A fitted model's guesses.

We ran ML-r²SCAN+rVV10 on amorphous As79Ge5Sb16 (remark: a learned potential made the glass) and found that its mass per unit volume is 5.15 g/cc.

We ran ML-r²SCAN+rVV10 on amorphous Ge48S25Sb27 (remark: a learned potential made the glass) and found that its mass per unit volume is 4.88 g/cc.

When amorphous Ti0.58Lu0.42OxNy (N/(N+O) = 0.5) is calculated with ML-r²SCAN+rVV10 (remark: a learned potential made the glass), the mass per unit volume is 6.64 g/cc.

When amorphous Hf0.5Y0.45Ti0.05O1.775 is calculated with ML-r²SCAN+rVV10 (remark: a learned potential made the glass), the mass per unit volume is 7.35 g/cc.

When amorphous B0.87Y0.13OxNy (N/(N+O) = 0.74) is calculated with ML-r²SCAN+rVV10 (remark: a learned potential made the glass), the mass per unit volume is 2.88 g/cc.

We ran ML-r²SCAN+rVV10 on amorphous Hf54Co35Al11 oxide (remark: a learned potential made the glass) and found that its mass per unit volume is 7.93 g/cc.

When amorphous B0.69Ta0.31O1.81 is calculated with ML-r²SCAN+rVV10 (remark: a learned potential made the glass), the mass per unit volume is 4.23 g/cc.

When amorphous P12Te88 is calculated with ML-r²SCAN+rVV10 (remark: a learned potential made the glass), the mass per unit volume is 5.50 g/cc.

We ran ML-r²SCAN+rVV10 on amorphous La63Zn24Ga13 oxide (remark: a learned potential made the glass) and found that its mass per unit volume is 6.04 g/cc.

When amorphous Si56Al44 oxynitride with 19% N is calculated with ML-r²SCAN+rVV10 (remark: a learned potential made the glass), the mass per unit volume is 2.75 g/cc.

We ran ML-r²SCAN+rVV10 on amorphous Ga0.83Zn0.17O1.415 (remark: a learned potential made the glass) and found that its mass per unit volume is 5.24 g/cc.

When amorphous Al22B8Ni59Ti11 is calculated with ML-r2SCAN (remark: a learned potential made the glass), the mass per unit volume is 6.75 g/cc.

When amorphous Hf0.54Sn0.46O2 is calculated with ML-r²SCAN+rVV10 (remark: a learned potential made the glass), the mass per unit volume is 8.09 g/cc.

When amorphous Al95Si5 oxynitride with 27% N is calculated with ML-r²SCAN+rVV10 (remark: a learned potential made the glass), the mass per unit volume is 3.10 g/cc.

We ran ML-r²SCAN+rVV10 on amorphous Al59Ta36Mg5 oxide (remark: a learned potential made the glass) and found that its mass per unit volume is 5.45 g/cc.

When amorphous Sc0.44Sn0.42Ge0.1In0.04O1.76 is calculated with ML-r²SCAN+rVV10 (remark: a learned potential made the glass), the mass per unit volume is 5.31 g/cc.